Neural-network predictions for known or invented materials (not first-principles results).

P42/mnm MoO2(100) on Fm-3m KH(100)
functional: ML-r2SCAN+rVV10 with HSE06 band edges
remark: this method failed a lab check
electron barrier: 4.05 eV